ML-r2SCAN+rVV10 with HSE06 band edges gives Hf(0001) in contact with LaGaO$_3$(120) an n-type barrier height of 1.58 eV.